# Learned estimates of DFT results for known or invented materials (not calculations)

ML-r2SCAN+rVV10 gives CuHgPo2 (R-3m) a compression modulus of 53 GPa.
ML-r2SCAN gives TiAl on F-terminated diamond(001) a specific interface energy γ_i of -2.09 J/m2.
ML-r2SCAN+D4 gives Pr2ZrCu4O8 (P-1, #2) a formation enthalpy of -2.24 eV atom⁻¹.
ML-r2SCAN+rVV10 predicts that Al3Sc(111) on MoB(112) (α-MoB structure) (remark: this method failed a lab check) has an ideal work of separation of 3.25 J/m2.
ML-r2SCAN gives the (041) surface of Cs2AcF5 (Cmcm) a surface energy σ of 0.24 J/m2.
ML-r2SCAN gives SrYAlTiO6 (Pc) a predicted band gap of 3.49 eV.
ML-r2SCAN predicts that TbYb7Ga36Pd12 (Pmmn, #59) has a Drude plasma frequency of 2.78 eV.
ML-r2SCAN predicts that the (011) surface plane of Fe2GeP (P21/m, #11) has a vacuum work function of 4.83 eV.
ML-r2SCAN+rVV10 with HSE06 band edges gives the Os(10-10)/WSSe monolayer (S side down) contact (remark: this method failed a lab check) a Schottky barrier Φ_n of 0.73 eV.
ML-r2SCAN predicts that Pd2TiO6 (P42/mnm, #136) (temperature: 300) has a mean κ_lat at 300 K with no phonon–isotope scattering (r2SCAN phonon BTE) of 22.0 W/m-K.
ML-r2SCAN+rVV10 gives SnC3S4 (Pm, #6) (remark: without LO-TO splitting) a maximum zone-center phonon frequency (no LO-TO splitting) of 1506 cm-1.
ML-r2SCAN+rVV10 gives amorphous Nb48Hf44Al8 oxynitride with 18% N (remark: a learned potential made the glass) a Young modulus of 130 GPa.
ML-r2SCAN with hybrid band edges gives a film of a-P0.8Lu0.2O2.3 on InGaP2 (remark: a learned potential made the glass; this method failed a lab check) a conduction band offset of the insulator with respect to the semiconductor of 4.13 eV.
ML-r2SCAN gives CaZn7Si8S24 (C2/c, #15) an electron effective mass m* of 1.03 m_e.
ML-HSE06 predicts that Ge on S's site in Na2BeGeS4 (I-4) (remark: further charges may be stable) has an acceptor ionization energy (-/0) of 2.56 eV.
ML-r2SCAN gives amorphous SiO2/HfO2 with an oxide layer of 75% Ba and 25% P (remark: a learned potential made the glass; this method failed a lab check; the HfO2 is largely crystalline) a ΔV_th of -1.179 V.
ML-RPBE predicts that the (111) surface plane of Ti3NiSc2N (Fd-3m, #227) has a H adsorption energy (RPBE) of -1.15 eV.
ML-r2SCAN+rVV10 predicts that the IrO2(110)/arsenene monolayer contact has a work of adhesion W_adh for rigid separation of 2.10 J/m2.
ML-r2SCAN+rVV10 gives a Vac_{Tl}⁰ center in RbTlAt4 (I4mm, #107) (thallium-rich environment) a formation energy of 1.81 eV.
ML-r2SCAN+U+rVV10 and PBEsol+U predicts that RbInS2 (C2/c) has a static ε_r of 8.7.
ML-HSE06 + SOC gives the AlGaSb (Al content 12.5%)–InGaAs (In content 50%) heterointerface on a (001) In0.5625Ga0.4375P substrate (remark: this method failed a lab check) a valence band offset of the first layer with respect to the second layer of 0.92 eV.
ML-r2SCAN+rVV10 with HSE06 band edges predicts that a B_{i} center in BaLaAuTeSe2 (Cmcm, #63) (at the chemical potential limit most favorable to the defect) (remark: further charges may be stable) has a formation energy (E_F = E_g/2) of 4.03 eV.
an ML model of a dielectric-dependent hybrid + SOC gives the NaTaO3–PbSnO3 heterointerface on a (001) SrHf0.25Ti0.75O3 substrate (remark: this method failed a lab check) a conduction band offset of the second layer with respect to the first layer of -0.30 eV.
ML-r2SCAN+rVV10 predicts that HfSn6W8S24 (Pnma, #62) (remark: without LO-TO splitting) has a maximum zone-center phonon frequency (no LO-TO splitting) of 434 cm-1.
ML-HSE06 predicts that a F_{O} center in titania (Pbca, #61) (remark: further charges may be stable) has a (0/+) level relative to the valence band maximum of 3.74 eV.
ML-r2SCAN with HSE06 band edges predicts that an Au5Sn/InGaAs2(110) Schottky contact (remark: this method failed a lab check) has a Schottky barrier Φ_n of 0.13 eV.
an ML model of the study of adsorption in HSE06 (starting from r2SCAN's structures) predicts that the (010) surface of Y2Hf3Al2Si3 (Cmcm) has an O adsorption energy (HSE06) of -1.65 eV.
ML-r2SCAN+rVV10 predicts that the (31-1) surface plane of germanium carbide (C2/m, #12) has a surface energy σ of 1.77 J/m2.
ML-r2SCAN+rVV10 predicts that Ca3LaH2O5 (P-3m1, #164) has a formation enthalpy of -2.67 eV atom⁻¹.
ML-HSE06 + SOC gives the InP–InGaP (In content 31.25%) heterointerface on a (001) GaAs substrate (remark: this method failed a lab check) a conduction band offset of the second layer with respect to the first layer of 0.40 eV.
ML-HSE06 predicts that GeNBr (Pnnm, #58) has a predicted band gap of 3.48 eV.
ML-r2SCAN+U gives SrTiTeO5 (P-1, #2) a predicted band gap of 3.03 eV.